Mn₂V₃O₈ (manganese vanadium oxide) (space group No. 14); ML-r²SCAN; hole effective mass mh* 8.0 m_e